compound; symmetry; case; functional; E_surf [J m-2]
La2CoO4; Cmce; (112) surface; ML-DFT (r2SCAN); 1.0
YLuO2S (001) surface; P4mm; -; ML-DFT (r2SCAN); 1.1
TeMo3; P4/mmm; (113) surface; ML-DFT (r2SCAN); 1.0
ordered Ba0.5Sr1.5Cu (10-1) surface; C2/m; -; ML-r2SCAN+rVV10; 0.4